Task: estimate the ML model of a dielectric-dependent hybrid + SOC result for CaSnO3/PbSnO3 on KTaO3(001) (remark: this method failed a lab check).
Answer: VBO (first layer relative to the second layer) -1.28 eV

Q: What does an ML model of a dielectric-dependent hybrid + SOC give for the β-(Al$_{0.75}$In$_{0.25}$)$_2$O$_3$/β-Lu$_{0.25}$In$_{0.25}$Ga$_{1.5}$O$_3$ interface on a ($\bar{2}$01) β-AlIn$_{0.25}$Ga$_{0.75}$O$_3$ substrate (remark: this method failed a lab check)?
A: The VBO (first layer relative to the second layer) is -0.28 eV.

Task: estimate the ML model of a dielectric-dependent hybrid + SOC result for CaZrO3/Na0.5Ag0.5SbO3 on SrTi0.5Ge0.5O3(001) (remark: this method failed a lab check).
Answer: VBO (first layer relative to the second layer) -0.91 eV

Task: estimate the ML model of a dielectric-dependent hybrid + SOC result for β-Al1.25Ga0.75O3/β-Al1.5In0.25Ga0.25O3 on β-AlGaO3(001) (remark: this method failed a lab check).
Answer: VBO (first layer relative to the second layer) 0.02 eV

Q: What does an ML model of a dielectric-dependent hybrid + SOC give for the β-(In$_{0.25}$Ga$_{0.75}$)$_2$O$_3$/β-(Al$_{0.125}$Ga$_{0.875}$)$_2$O$_3$ interface on a (010) β-Al$_{0.5}$Ga$_{1.5}$O$_3$ substrate (remark: this method failed a lab check)?
A: The VBO (first layer relative to the second layer) is 0.06 eV.

Q: What does an ML model of a dielectric-dependent hybrid + SOC give for the lead titanate/Sr$_{0.5}$Pb$_{0.5}$TiO$_3$ interface on a (001) GdScO$_3$ substrate (remark: this method failed a lab check)?
A: The VBO (first layer relative to the second layer) is 0.10 eV.

Task: estimate the ML model of a dielectric-dependent hybrid + SOC result for the SrZr$_{0.25}$Sn$_{0.75}$O$_3$/SrZr$_{0.75}$Hf$_{0.25}$O$_3$ interface on a (001) BaZr$_{0.5}$Ti$_{0.5}$O$_3$ substrate (remark: this method failed a lab check).
Answer: VBO (first layer relative to the second layer) -0.09 eV

Task: estimate the ML model of a dielectric-dependent hybrid + SOC result for PbHfO3/BaHf0.25Ti0.75O3 on Ca0.5Pb0.5HfO3(001) (remark: this method failed a lab check).
Answer: VBO (first layer relative to the second layer) 0.74 eV

Q: What does an ML model of a dielectric-dependent hybrid + SOC give for β-Al1.5In0.5O3/β-AlGaO3 on β-Al0.75Ga1.25O3(001) (remark: this method failed a lab check)?
A: The VBO (first layer relative to the second layer) is -0.04 eV.

Task: estimate the ML model of a dielectric-dependent hybrid + SOC result for the β-AlGaO$_3$/β-Ga$_2$O$_3$ interface on a (001) β-AlIn$_{0.25}$Ga$_{0.75}$O$_3$ substrate (remark: this method failed a lab check).
Answer: VBO (first layer relative to the second layer) -0.10 eV

Task: estimate the ML model of a dielectric-dependent hybrid + SOC result for the β-(Al$_{0.625}$Ga$_{0.375}$)$_2$O$_3$/β-(Al$_{0.75}$Ga$_{0.25}$)$_2$O$_3$ interface on a (001) β-Ga$_2$O$_3$ substrate (remark: this method failed a lab check).
Answer: VBO (first layer relative to the second layer) 0.09 eV

Task: estimate the ML model of a dielectric-dependent hybrid + SOC result for the LaAl$_{0.5}$Sc$_{0.5}$O$_3$/SrSn$_{0.5}$Ge$_{0.5}$O$_3$ interface on a (001) KTaO$_3$ substrate (remark: this method failed a lab check).
Answer: VBO (first layer relative to the second layer) 0.30 eV

Task: estimate the ML model of a dielectric-dependent hybrid + SOC result for the calcium stannate/strontium hafnate interface on a (001) Y$_{0.5}$Bi$_{0.5}$Sc$_{0.5}$Lu$_{0.5}$O$_3$ substrate (remark: this method failed a lab check).
Answer: VBO (first layer relative to the second layer) -0.24 eV

Q: What does an ML model of a dielectric-dependent hybrid + SOC give for the β-Ga$_2$O$_3$/β-AlIn$_{0.25}$Ga$_{0.75}$O$_3$ interface on a (010) β-In$_{0.5}$Ga$_{1.5}$O$_3$ substrate (remark: this method failed a lab check)?
A: The VBO (first layer relative to the second layer) is 0.12 eV.

Task: estimate the ML model of a dielectric-dependent hybrid + SOC result for the β-Al$_{0.25}$In$_{0.25}$Ga$_{1.5}$O$_3$/β-(Al$_{0.25}$Ga$_{0.75}$)$_2$O$_3$ interface on a (010) β-Al$_{1.25}$Ga$_{0.75}$O$_3$ substrate (remark: this method failed a lab check).
Answer: VBO (first layer relative to the second layer) 0.00 eV

Task: estimate the ML model of a dielectric-dependent hybrid + SOC result for the BaZr$_{0.25}$Hf$_{0.75}$O$_3$/barium titanate interface on a (001) SrZr$_{0.25}$Ti$_{0.75}$O$_3$ substrate (remark: this method failed a lab check).
Answer: VBO (first layer relative to the second layer) -0.71 eV